Task: estimate the ML-r2SCAN with HSE06 band edges result for a Nb_{Si} center in silicon oxide phosphate (R-3, #148) (remark: further charges may be stable).
Answer: acceptor level (0/1−) above E_v 5.6 eV

Q: What does ML-DFT-HSE06 give for Al on Hf's site in HfOS (P213) (remark: further charges may be stable)?
A: The acceptor level (0/1−) above E_v is 0.6 eV.

Q: What does ML-r2SCAN with HSE06 band edges give for a W_{Nb} center in SbNb₇O₁₉ (P-6c2, #188) (remark: further charges may be stable)?
A: The acceptor level (0/1−) above E_v is 3.1 eV.

Task: estimate the ML-DFT-HSE06 result for a F_{O} center in CaZrGeO₅ (P-1, #2) (remark: further charges may be stable).
Answer: acceptor level (0/1−) above E_v 4.2 eV